C7H12N2O2 in P-1 by ML-r2SCAN+rVV10 → energy offset between the first and second valence bands 0.028 eV
Fr2NiF6 in Fm-3m by ML-r2SCAN+U → energy offset between the first and second valence bands 0.000 eV